Estimates, from a fitted model

compound | ML-estimated c-axis length [Å]
Sr3FeO4F (I4/mcm): 11.66
Gd2B8Ru7 (P42/m, No. 84): 5.37
Sr2SmNbO6 (I4/m): 9.76
CoNi0.02Ru0.98 (P63/mmc, No. 194): 5.25
Os0.51Pd0.49 (P63/mmc, No. 194): 5.21
Cs2MgMnF6 (R-3m, No. 166): 15.41
Ni0.8Ca0.2FeO2F (P63/mmc, No. 194): 10.99
Nd2Be3Cu9As7 (P-6, No. 174): 4.139
SrSiF6 (strontium hexafluorosilicate) (R-3, No. 148): 11.96
La3PrP5 (P63/mcm, No. 193): 8.99
Ag0.9Cu0.1CrSe2 (R3m, No. 160): 22.38
Ca1.45Mg0.987Zn0.01Ba0.002C2O5.551 (R-3, No. 148): 13.47
Ti0.6Zr2Te0.4 (P63/mmc, No. 194): 6.23
SrSiB2O6 (R-3, No. 148): 14.77
Ta0.33Mo0.67Ga2 (P6/mmm, No. 191): 5.88
Ni1.1Co0.9B (I4/mcm, No. 140): 4.759